Neither calculated nor measured, every value below is a machine-learned model's estimate of what the named method would find. Some random noise has been added.

As for an interface between HfSi and Ge(110) containing Nb at an interstitial site (remark: an idealized interface), the segregation energy per atom (most stable interface position minus a position inside the semiconductor) with ML-predicted r²SCAN comes out at -3.5 eV.
For a single Fe interstitial at the junction of Ta0.9Nb0.1O2.5 and Si(100) (remark: an idealized interface; a learned potential made the glass), the segregation energy (final minus initial energy as the dopant leaves the semiconductor interior for the best interface site) expected from ML-predicted r²SCAN is 0.04 eV.
ML-predicted r²SCAN puts the segregation energy (best interface site versus semiconductor bulk, negative values favour pile-up) for substitutional B on the Si site at the interface of CaO on Si(100) (remark: an idealized interface; a learned potential made the glass) at about -0.4 eV.
Note that the ML-predicted r²SCAN interfacial segregation energy (energy at the preferred interface site, taking the semiconductor interior as zero) for a single Li interstitial at the interface of Si(100) with an overlayer of Ge0.3Si0.7O2 (remark: an idealized interface; a learned potential made the glass) is -2.9 eV.
The ML-predicted r²SCAN energy of segregation (dopant at the optimal interface site minus dopant in the semiconductor) for one Ag atom in an interstitial position at the buried interface of ErS-covered Si(111) (remark: an idealized interface) is -3.0 eV.
Going by ML-predicted r²SCAN, the segregation energy per atom (most stable interface position minus a position inside the semiconductor) for an extra Cu atom between lattice sites in the interfacial region of Zr2Si/SiGe(100) (remark: an idealized interface) should be about -1.3 eV.
Entry for the Ru_i defect at the Ge(111) face beneath a layer of Al (remark: an idealized interface): ML-predicted r²SCAN best-site segregation energy (interface minus semiconductor interior) = -3.5 eV.
The short answer is that the ML-predicted r²SCAN dopant segregation energy (best interface site relative to the semiconductor interior, negative if the interface is preferred) for an extra Ni atom between lattice sites sitting between the Ta (bcc) film and the Ge(111) surface (remark: an idealized interface) is -1.2 eV.
